Estimates from a network trained on simulations for materials that may not exist (not simulated directly).

Calculations on the (100) monoclinic Na2Pd(NO3)4 surface [#14] (from the bulk band edges) with ML-DFT-HSE06 yield an E_vac − E_VBM of 7.6 eV.